Estimates, from a fitted model

The ML-estimated melting point T_m of EuSbS3 is generally given as 920 K.
The ML-estimated melting point T_m of CdBa2F6 is generally given as 1500 K.
The ML-estimated melting point T_m of I2O7 is generally given as 480 K.